Q: What does ML-r2SCAN meta-GGA give for the (102) surface of MgBeTe2 in I-42d (from the bulk band edges)?
A: The valence band maximum below the vacuum level is 5.74 eV.

Task: estimate the ML-HSE06 hybrid DFT result for the (101) surface of BiSnF5 in P21 (from the bulk band edges).
Answer: valence band maximum below the vacuum level 7.24 eV

Task: estimate the ML-HSE06 hybrid DFT result for the (13-1) surface of Li2Mg2SeO6 in C2/m (from the bulk band edges).
Answer: valence band maximum below the vacuum level 7.54 eV

Q: What does ML-r2SCAN+rVV10 give for the (100) surface of Mg2CdZn2Se5 in Imm2 (from the bulk band edges)?
A: The valence band maximum below the vacuum level is 6.07 eV.

Q: What does ML-r2SCAN+rVV10 give for the (11-1) facet of TiP2TeSe5 in Cc, #9 (from the bulk band edges)?
A: The valence band maximum below the vacuum level is 5.68 eV.

Q: What does ML-r2SCAN+rVV10 give for the (30-1) surface of KNbOBr4 in C2 (from the bulk band edges)?
A: The valence band maximum below the vacuum level is 7.28 eV.

Q: What does ML-r2SCAN meta-GGA give for the (10-10) facet of InDy4CsO8 in P6_3/mmc, #194 (from the bulk band edges) (remark: 4f levels left out)?
A: The valence band maximum below the vacuum level is 5.17 eV.

Q: What does ML-HSE06 hybrid DFT give for the (331) facet of ZnBaOF4 in Fdd2, #43 (from the bulk band edges)?
A: The valence band maximum below the vacuum level is 8.09 eV.